Surrogate-model predictions

ML-estimated HSE06 gives a complex of the F interstitial and a single Li interstitial at nearest-neighbour separation in wurtzite GaN (remark: shallow levels aren't counted) a (+2/0) level measured from the valence band maximum of 0.28 eV.

ML-HSE06 predicts that a single La atom replacing Si and a single Ta atom replacing Si side by side in zircon-type HfSiO4 (remark: shallow levels aren't counted) has a (+3/+2) level measured from the valence band maximum of 0 eV.

ML-HSE06 gives the V_O defect as a nearest neighbour of one W atom in place of a host In atom in bixbyite In2O3 (remark: shallow levels aren't counted) a (+5/+3) level measured from the valence band maximum of 1.75 eV.

ML-HSE06 gives substitutional As on the O site and Ge occupying one Al site on neighbouring sites in alpha-Al2O3 (remark: shallow levels aren't counted) a +3/+2 thermodynamic level (from VBM) of 1.37 eV.